Estimates for ideal, clean interfaces

surrogate r2SCAN+rVV10 run on BaCl₂(001)/K₂Pt(111) junction finished: separation work = 0.5 J/m^2
surrogate r2SCAN+rVV10 run on CuPd(110) on a WB(110) (α-MoB type) substrate (remark: this method has passed no lab check, and failed one on pairs that react) finished: ideal work of separation (W_sep) = 3.5 J/m^2
surrogate r2SCAN+rVV10 run on CoPt(101)/Cu(111) junction finished: separation work = 3.6 J/m^2
surrogate r2SCAN+rVV10 run on ZrB₁₂(111)/WSe₂(0001) junction (remark: this method failed a lab check: work of separation) finished: separation work = 0.4 J/m^2
surrogate r2SCAN+rVV10 run on Ir₃Si(101)/AcCl₃(101̄0) junction (remark: this method failed a lab check: work of separation) finished: separation work = 0.6 J/m^2
surrogate r2SCAN+rVV10 run on P6/mmm YGa2(10-11) on P4/mmm Ba2Nb5O9(001) finished: separation work = 1.4 J/m^2
surrogate r2SCAN+rVV10 run on LaMg(110)/Nb₂B₃(010) junction finished: separation work = 3.1 J/m^2
surrogate r2SCAN+rVV10 run on Pt₃Sn(111) on a Sc-terminated ScB₂(112̄1) (aluminium diboride type) substrate (remark: this method has passed no lab check, and failed one on pairs that react) finished: ideal work of separation (W_sep) = 3.4 J/m^2
surrogate r2SCAN+rVV10 run on P-6m2 InSe(0001) on I4/mmm La2O2Te(101) finished: separation work = 0.4 J/m^2
surrogate r2SCAN+rVV10 run on TiSi₂(111) (Fddd)/HfH₂(101) junction finished: separation work = 2.3 J/m^2
surrogate r2SCAN+rVV10 run on R-3m CuRhO2(01-12) on P-3m1 ThCu2P2(10-11) finished: separation work = 1.8 J/m^2
surrogate r2SCAN+rVV10 run on Pd(001) on a PbWO₄(101) (scheelite type) substrate (remark: this method failed a lab check: a work of adhesion's change between two substrates) finished: ideal work of separation (W_sep) = 0.9 J/m^2
surrogate r2SCAN+rVV10 run on Ti₂AlC(0001)/LiPd(0001) junction finished: separation work = 4.5 J/m^2
surrogate r2SCAN+rVV10 run on Pt(100)/Pd(111) junction finished: separation work = 3.9 J/m^2
surrogate r2SCAN+rVV10 run on YSi(010)/ZrTe₂(0001) junction finished: separation work = 1.3 J/m^2
surrogate r2SCAN+rVV10 run on Sr(111) on a Re-terminated ReB₂(0001) (rhenium diboride type) substrate (remark: this method has passed no lab check, and failed one on pairs that react) finished: ideal work of separation (W_sep) = 2 J/m^2